* cubic Y₂Ti₂O₇ (100)/cubic LiF (100): ML-r2SCAN+rVV10 with HSE06 band edges valence band offset (film relative to the substrate) 2.74 eV
* cubic Li₂S (111)/orthorhombic SrGd₂O₄ (100), coincidence cell 3: ML-r2SCAN+rVV10 with HSE06 band edges (remark: 4f levels left out) valence band offset (film relative to the substrate) 0.55 eV
* tetragonal AgGaTe₂ (110)/tetragonal AlInP₂ (100) [zincblende (110)], coincidence cell 2: ML-r2SCAN+rVV10 with HSE06 band edges valence band offset (film relative to the substrate) 0.54 eV
* P-4m2 Si3Ge(112) [diamond structure (110)] on R-3m RbLuSe2(10-14): ML-r2SCAN+rVV10 with HSE06 band edges valence band offset (film relative to the substrate) 1.09 eV
* tetragonal Si₃Ge (110) [diamond structure (100)]/rhombohedral RbNdS₂ (10-14): ML-r2SCAN+rVV10 with HSE06 band edges (remark: 4f levels left out) valence band offset (film relative to the substrate) 1.89 eV
* orthorhombic Bi₂MoO₆ (120)/cubic InSb (110), coincidence cell 2: ML-r2SCAN+rVV10 with HSE06 band edges valence band offset (film relative to the substrate) -2.82 eV
* rhombohedral MgAl₂Se₄ (0001)/cubic BN (111)B: ML-r2SCAN+rVV10 with HSE06 band edges valence band offset (film relative to the substrate) -0.04 eV
* cubic RbI (100)/orthorhombic PbZrO₃ (100): ML-r2SCAN+rVV10 with HSE06 band edges valence band offset (film relative to the substrate) -0.63 eV
* rhombohedral SrCN₂ (11-20)/tetragonal ZrO₂ (101): ML-r2SCAN+rVV10 with HSE06 band edges valence band offset (film relative to the substrate) 1.50 eV
* tetragonal AgAlS₂ (101)/cubic SrTiO₃ (100), coincidence cell 2: ML-r2SCAN+rVV10 with HSE06 band edges valence band offset (film relative to the substrate) 1.84 eV
* tetragonal SrAu₂O₄ (100)/rhombohedral KHoS₂ (0001): ML-r2SCAN+rVV10 with HSE06 band edges (remark: 4f levels left out) valence band offset (film relative to the substrate) -1.33 eV
* Pm-3m Mg3NF3(100) on P63/mmc CaIn2As2(10-10): ML-r2SCAN+rVV10 with HSE06 band edges valence band offset (film relative to the substrate) -3.98 eV
* F-43m CuBr(110) on Fm-3m KBr(100): ML-r2SCAN+rVV10 with HSE06 band edges valence band offset (film relative to the substrate) 1.77 eV
* cubic MgSe (100)/cubic TiPtGe (100), coincidence cell 3: ML-r2SCAN+rVV10 with HSE06 band edges valence band offset (film relative to the substrate) -1.72 eV
* Pm-3m BaZrO3(100) on P-4m2 InGaAs2(100) [zincblende (110)]: ML-r2SCAN+rVV10 with HSE06 band edges valence band offset (film relative to the substrate) -2.50 eV
* rhombohedral NaTmS₂ (10-14)/tetragonal Cu₂HgSiTe₄ (001): ML-r2SCAN+rVV10 with HSE06 band edges (remark: 4f levels left out) valence band offset (film relative to the substrate) -1.63 eV